The (111) surface of AuZrGe2 (space group P4/mmm, tetragonal) was studied in ML-r²SCAN+rVV10, where its work function equals 4.45 eV.

The (0001) surface of Au6La2Sb (space group P-3m1, trigonal) was studied in ML-DFT (r2SCAN), where its work function equals 4.12 eV.

Within ML-DFT (r2SCAN), the point defect V_O[0] in Am6Sm2Se3SO8 (space group P-1, triclinic) (μ_O at the O-rich limit) is found to have a formation energy of 5.24 eV.

Interstitial O in Y3AlO6 (space group P-1) was studied in ML-hybrid DFT (HSE06) (remark: further charges may be stable), where its transition level above valence band (+1/0) equals 0.73 eV.

The point defect V_Li in LiTmSe2 (space group P212121, orthorhombic) was studied in ML-r²SCAN with HSE06 band edges (remark: further charges may be stable; 4f levels left out), where its transition level above valence band (0/-1) equals 0.19 eV.

Within ML-hybrid DFT (HSE06), VCa2SbO6 (space group P-1, triclinic) is found to have an estimated band gap of 2.74 eV.

Within ML-DFT (r2SCAN), Na3BO3 (space group P-31m, trigonal) is found to have a formation energy of -2.09 eV per atom.

Within ML-hybrid DFT (HSE06), Sr4Ca8Ni3O15 (space group I-4) is found to have an estimated band gap of 3.75 eV.